To the reader: each result here is what a machine-learned model estimates the named functional would give, not a calculation or measurement. Some random noise has been added.

For the work of separation after relaxation for W(110) on tugarinovite-type WO2(111) with 0.62 ML of Ti trapped beneath the film (remark: this method has passed no lab check, and failed one on pairs that react), the ML-r2SCAN+rVV10 value is about 3.7 J/m².
In the case of Zr(0001) in contact with Hf-ended aluminium diboride-type HfB2(0001) across an interface containing Zr at 6.7 atoms per nm² (remark: this method has passed no lab check, and failed one on pairs that react), the interfacial work of separation (both surfaces relaxed, impurity retained by the one that binds it more strongly) from ML-r2SCAN+rVV10 is about 3.7 J/m².
Note that the ML-r2SCAN interface segregation energy for interstitial H at the Er5Si3/Si(001) interface (remark: an idealized interface) is -1.5 eV.
Going by ML-r2SCAN, the relaxed interfacial work of separation for a film of Ca(111) on Al-ended 211 MAX-type Ti2AlC(0001) with C at 1 monolayer coverage at the interface (remark: not checked against measurements) should be 1.6 J/m².
The value we adopt for the ML-r2SCAN relaxed work of separation (impurity left on the energetically preferred surface) of Sn(100) deposited over H impurities at 1.4e15 cm⁻² on niobium monoxide-type NbO(110) (remark: not checked against measurements) is about 0.50 J/m2.
